Machine-learning estimates for real and hypothetical materials:

Task: estimate the ML-r²SCAN result for orthorhombic Sr₄Sm₃Cd₂Sb₃O₁₈ (space group No. 20).
Answer: ε(0) 17.7